Learned estimates of DFT results for possibly hypothetical materials (not first-principles results).

Crystal; Symmetry; Case; Theory; Remark; Result
SrLaGa4; P6/mmm; -; ML-GGA-PBEsol; -; shear modulus G 43 GPa
Ge(WO4)2; C2; -; ML-r2SCAN+rVV10; -; shear modulus G 56 GPa
BaCa4CoBi2O12; P-1; -; ML-HSE; -; ion-clamped dielectric constant 4.7
Cd3Se2S; Cc; antisite Se on the Cd sublattice (SeCd), defect formation energy minimized over growth conditions; ML-r2SCAN with HSE06 band edges; further charges may be stable; E_form (EF at midgap) 1.7 eV
Ra2P; I4/mmm; (100) surface; ML-r2SCAN+rVV10; -; E_vac − EF 2.2 eV
orthorhombic LaBO3 (101)/orthorhombic Sn2S3 (001) junction; -; -; ML-r2SCAN+rVV10; this method failed a lab check; work of separation 0.5 J m⁻²
Si2ZnO; Cmcm; (110) surface; ML-r²SCAN; -; surface energy 0.7 J m⁻²
BeB2; Pmmn; -; ML-r²SCAN; -; shear modulus G 155 GPa
Sc2ZrPd3; Cmmm; -; ML-r²SCAN; -; predicted Eg 0.0 eV
CsSbS2; P2_1/c; -; ML-r2SCAN and r2SCAN+rVV10; -; ion-clamped dielectric constant 5.3
AgTa on a-Al2O3; -; -; ML-r²SCAN; a learned potential made the glass; work of separation W_sep without relaxation 0.8 J m⁻²
Ti2VIr3; Pmmm; (100)-oriented surface; an ML model of the study of adsorption in HSE06 (starting from r2SCAN's structures); -; H adsorption energy (HSE06) -1.0 eV
InSb0.0625As0.9375–Hg0.5Zn0.5Se0.3125Te0.6875 heterointerface grown on In0.375Al0.625As(001); -; -; ML-HSE06 with spin–orbit coupling; this method failed a lab check; valence band offset Ev(InAs0.9375Sb0.0625) − Ev(Hg0.5Zn0.5Se0.3125Te0.6875) 0.0 eV
Pb7Mg(O2)8; I-42m; (100) surface; ML-r²SCAN; -; surface energy 0.7 J m⁻²
MgBe2(PO4)2; R3; -; ML-r²SCAN; without LO-TO splitting; highest phonon wavenumber at q = 0 (without LO–TO splitting) 1195 cm⁻¹
Mn3P3Se5O10; C2/c; -; ML-r2SCAN+U; -; predicted Eg 1.4 eV